Estimates for ideal, clean interfaces

At the ML-predicted r2SCAN+rVV10 level, I4/mmm TiAl3(001) on P21/c Pd7Se2(10-1) shows a work per unit area to separate the interface into two free surfaces of 4.06 J m-2.
According to ML-predicted r2SCAN+rVV10, InBr(110) [Cmcm] on a PrAlO₃(112̄0) [R3̄c] substrate has a work per unit area to separate the interface into two free surfaces of 0.64 J m-2.
At the ML-predicted r2SCAN+rVV10 level, P4/mmm MnPd(110) on F-43m BN(110) (remark: this method failed a lab check: work of separation) shows a work per unit area to separate the interface into two free surfaces of 1.87 J m-2.
According to ML-predicted r2SCAN+rVV10, TbHg(110) [Pm3̄m] on a FeSi(110) [P2₁3] substrate (remark: this method failed a lab check: work of separation) has a work per unit area to separate the interface into two free surfaces of 2.86 J m-2.
At the ML-predicted r2SCAN+rVV10 level, ZrB₁₂(100) [Fm3̄m] on a SrWO₄(001) [I4₁/a] substrate (remark: this method failed a lab check: work of separation) shows a work per unit area to separate the interface into two free surfaces of 1.22 J m-2.
According to ML-predicted r2SCAN+rVV10, FePt(101) [P4/mmm] on a SrSiO₃(111̄) [C2/c] substrate (remark: this method failed a lab check: work of separation) has a work per unit area to separate the interface into two free surfaces of 0.77 J m-2.
According to ML-predicted r2SCAN+rVV10, NiSi₂(110) [Fm3̄m] on a PtCoO₂(011̄2) [R3̄m] substrate has a work per unit area to separate the interface into two free surfaces of 2.22 J m-2.
According to ML-predicted r2SCAN+rVV10, MgI₂(0001) [P3̄m1] on a SiO₂(101) [P4₁2₁2] substrate has a work per unit area to separate the interface into two free surfaces of 0.41 J m-2.
According to ML-predicted r2SCAN+rVV10, Pa-3 CoS2(100) on R-3m La2GeI2(0001) (remark: this method failed a lab check: work of separation) has a work per unit area to separate the interface into two free surfaces of 0.33 J m-2.
At the ML-predicted r2SCAN+rVV10 level, AgGaTe₂(101) [I4̄2d] on a CuRhO₂(101̄4) [R3̄m] substrate shows a work per unit area to separate the interface into two free surfaces of 1.16 J m-2.
At the ML-predicted r2SCAN+rVV10 level, WO₃(001) [P4/nmm] on a GdTaO₄(001) [P2/c] substrate shows a work per unit area to separate the interface into two free surfaces of 0.79 J m-2.
At the ML-predicted r2SCAN+rVV10 level, Pnma SrSnO3(010) on Fm-3m TbN(100) shows a work per unit area to separate the interface into two free surfaces of 2 J m-2.
At the ML-predicted r2SCAN+rVV10 level, NiSi(001) [Pnma] on a Cu₃Sn(100) [Pmmn] substrate shows a work per unit area to separate the interface into two free surfaces of 2.37 J m-2.
According to ML-predicted r2SCAN+rVV10, Mo₃Al₂C(100) [P4₁32] on a TiSi(110) [Pnma] substrate has a work per unit area to separate the interface into two free surfaces of 3.51 J m-2.
At the ML-predicted r2SCAN+rVV10 level, TiB₂(101̄2) [P6/mmm] on a ZrCl₂(0001) [R3m] substrate (remark: this method failed a lab check: work of separation) shows a work per unit area to separate the interface into two free surfaces of 0.52 J m-2.
According to ML-predicted r2SCAN+rVV10, ZrIr₃(100) [Pm3̄m] on a ZnAl₂Te₄(100) [I4̄] substrate (remark: this method failed a lab check: work of separation) has a work per unit area to separate the interface into two free surfaces of 2.72 J m-2.